Machine-learning estimates for materials that may not exist (not simulated directly)

C4H12I4CdN2 (space group C2/c) by ML-r2SCAN+rVV10 -> hole mass 2.31 m_e
C5H6LiN3O3 (space group Fdd2) by ML-r2SCAN+rVV10 -> hole mass 9.2 m_e
InxAl1−xAs (x = 0.8125)–GaSb heterointerface, coherently strained to (001)-oriented InP by ML-HSE06 + SOC (remark: this method failed a lab check) -> hole barrier from the first layer into the second -0.86 eV
NdMg3Al8Cu6Au (space group P1) by ML-r2SCAN meta-GGA -> formation energy -0.32 eV per atom
monolayer GaS on Co(0001) by ML-r2SCAN+rVV10 with HSE06 band edges (remark: this method failed a lab check) -> electron barrier 0.64 eV
Ge12H12FP5O3 (space group P-1) by ML-r2SCAN+rVV10 -> hole mass 2.11 m_e
BePb2Si2Se7 (space group C2/c) by ML-r2SCAN meta-GGA -> static dielectric constant 25.4
amorphous La69Si25Ti6 oxide by ML-r2SCAN meta-GGA (remark: a learned potential made the glass) -> static dielectric constant 19.9
Nb(110) deposited on CdNb2O6(100) (P4_2/mnm) by ML-r2SCAN+rVV10 with HSE06 band edges (remark: this method failed a lab check) -> electron barrier 0.34 eV
BaIn2As2 (space group P63/mmc) by ML-HSE06 + SOC -> hole mass 0.139 m_e
amorphous As65Mg18Ta17 oxynitride with 23% N by an ML model of a learned potential -> density 4.76 g/cm³
ZnPd2Ba2 (space group Immm) by ML-r2SCAN meta-GGA -> plasma frequency 3.76 eV
InxGa1−xAs (x = 0.8125)–CdS heterointerface, coherently strained to (110)-oriented In0.375Al0.625As by ML-HSE06 + SOC (remark: this method failed a lab check) -> electron barrier from the first layer into the second 0.09 eV
Nb12Ti3Sr10Ge2O50 (space group P6_3) by ML-r2SCAN meta-GGA -> static dielectric constant 33.0
CaGa2O4 (space group R-3), (10-14) surface by ML-r2SCAN+U -> surface energy 1.12 J/m²
Nb3Ca8H22N7 (space group I-43m) by ML-HSE06 hybrid DFT -> estimated band gap 2.09 eV
amorphous Si14As7Te79 by an ML model of a learned potential -> density 5.11 g/cm³
manganese tetrachloride (MnCl4) (space group P2/c) by ML-r2SCAN+U+rVV10 and HSE06 -> static dielectric constant 7.2
AgHg2CrO4 (space group Pm) by ML-r2SCAN meta-GGA -> hole mass 1.40 m_e
Be3Ac4O9 (space group Pmmm) by ML-r2SCAN, quasi-harmonic to first order -> mean linear thermal expansion at 300 K by r2SCAN 10.4 10⁻⁶/K
ZrNa4Te4 (space group I-42m), at 300 K by ML-r2SCAN+rVV10 -> isotopically pure lattice thermal conductivity 0.58 W/(m K)
DyRbSe2(01-15) surface (space group R-3m), from the bulk band edges by ML-HSE06 hybrid DFT (remark: 4f levels left out) -> ionization energy 4.86 eV
ordered Ga0.125Al0.875N (space group Cm), Si atom occupying an Al lattice site (Si_Al) by ML-HSE06 hybrid DFT (remark: further charges may be stable) -> transition level above valence band (0/-1) 5.25 eV
ScSe/Ge(110) interface by ML-r2SCAN with HSE06 band edges (remark: this method failed a lab check) -> electron barrier 0.70 eV